Rough figures, taken from calculations and perturbed at random

When substitutional fluorine on the oxygen sublattice paired with magnesium replacing a gallium atom in beta-Ga2O3 is calculated with approximate HSE06, the energy gain upon F_O(+1) + Mg_Ga(-1) → F_O–Mg_Ga(0) is 0.25 eV. We ran approximate HSE06 on a V_Ga vacancy in zinc-blende GaSb and found that its energy of the -1/-2 transition above the valence band top is 0.76 eV. We ran approximate HSE06 on Ca at a site normally held by Ga in the first coordination shell of Ca at a site normally held by Ga in wurtzite GaN and found that its -1/-2 level, VBM-referenced is 1.05 eV. When Ru on interstitial sites in charge state +1 in BN (space group P63/mmc) (hexagonal, unpaired electrons: 1) is calculated with approximate HSE06 (remark: If the spin changes on the way, to 3 unpaired electrons, the barrier in r2SCAN could be as low as 1.15 eV; If the spin changes on the way, to 3 unpaired electrons, the barrier in HSE06 could be as low as 1.23 eV), the migration barrier (within the (0 0 1) plane) is 1.5 eV. We ran approximate HSE06 on Ga at a site normally held by Al as a nearest neighbour of the Y-on-Al substitution in wurtzite AlN and found that its E_B (neutral) is -0.3 eV. We ran approximate HSE06 on one Sc atom in place of a host Hf atom adjacent to an empty O lattice site in HfZrO4 (space group Pc) (an ordered alloy) and found that its binding energy (positive if they attract) (Sc_Hf(-1) + v_O(0) → Sc_Hf–v_O(-1)) is -0.02 eV. We ran approximate HSE06 on the Li interstitial adjacent to substitutional Lu on the Hf site in monoclinic HfO2 and found that its binding energy (positive if they attract) (Lu_Hf(-1) + Li_i(+1) → Lu_Hf–Li_i(0)) is 0.66 eV. When the V_O defect directly beside F on the O sublattice in rutile TiO2 is calculated with approximate HSE06 (remark: sensitive to the host's soft mode), the stabilization energy of the pair in F_O(0) + v_O(+1) → F_O–v_O(+1) is 0.12 eV. When the Ge_Si-O_N complex in β-Si3N4 (space group P63/m) is calculated with approximate HSE06, the (+1/-1) level measured from the valence band maximum is 2.79 eV. We ran approximate HSE06 on carbon at a germanium site next to a hydrogen atom at an interstitial site in Ge-I and found that its binding energy (positive if they attract) (C_Ge(0) + H_i(-1) → C_Ge–H_i(-1)) is 1.1 eV. We ran approximate HSE06 on a V_S vacancy beside a Re atom occupying a W site in 2H-WS2 (space group P63/mmc) (remark: the donor level of Re_W is probably too deep) and found that its binding energy for Re_W(0) + v_S(0) → Re_W–v_S(0) is 0.74 eV. We ran approximate HSE06 on Ca on La's site next to F on O's site in rhombohedral LaAlO3 and found that its thermodynamic charge transition level (+1/0) from the valence band is -0.03 eV. When a complex of As in place of one Si atom and Sc substituting for Si in 4H-SiC is calculated with approximate HSE06, the equilibrium binding energy at the valence band's top is 0.14 eV. When a vacant Be site as a nearest neighbour of the Li_Be substitutional defect in bromellite (BeO) is calculated with approximate HSE06 (remark: Li_Be–v_Be can rearrange into a lower defect), the stabilization energy of the pair in Li_Be(-1) + v_Be(+1) → Li_Be–v_Be(0) is 0.71 eV. When the C_O-F_O pair in α-Al2O3 is calculated with approximate HSE06 (remark: C_O–F_O(+7) has rearranged away from the named sites; C_O–F_O(+7) may not be converged; C_O(+6) may not be converged), the pair binding energy at total charge +7 is -1.89 eV. When substitutional Si on the C site and Mg at a site normally held by C on neighbouring sites in diamond is calculated with approximate HSE06, the binding energy of the complex formed via Mg_C(+1) + Si_C(0) → Mg_C–Si_C(+1) is 1.26 eV.